Values estimated by a neural network for known or invented materials (not simulated directly):

Formula, Method, Remark, "Φm,eff [eV]"
largely disordered ScPt on amorphous SiO2, ML-r²SCAN, a learned potential made the glass; this method failed a lab check, 3.44
Pd3Bi on amorphous ZrO2, ML-r²SCAN, a learned potential made the glass; this method failed a lab check, 4.50
CdW/ZrO2 gate stack, ML-r²SCAN, a learned potential made the glass; this method failed a lab check, 3.91
PtPd/ZrO2 gate stack, ML-r²SCAN, a learned potential made the glass; this method failed a lab check, 5.01
crystalline TaVC2 on amorphous ZrO2, ML-r²SCAN, a learned potential made the glass; this method failed a lab check, 4.11
Be3Ti on amorphous HfSiO4 with 2 O/nm² between them, ML-r²SCAN, a learned potential made the glass; this method failed a lab check, 3.99
crystalline GaC/ZrO2 gate stack, ML-r²SCAN, a learned potential made the glass; this method failed a lab check, 3.89
CoZr/SiO2 gate stack, ML-r²SCAN, a learned potential made the glass; this method failed a lab check, 3.48
Co3Cd/SiO2 gate stack, ML-r²SCAN, a learned potential made the glass; this method failed a lab check, 3.81
Pd3Be/HfO2 gate stack, ML-r²SCAN, a learned potential made the glass; this method failed a lab check, 4.58
Re3Fe/HfO2 gate stack, ML-r²SCAN, a learned potential made the glass; this method failed a lab check, 4.13
V3Bi on amorphous HfO2, ML-r²SCAN, a learned potential made the glass; this method failed a lab check, 3.96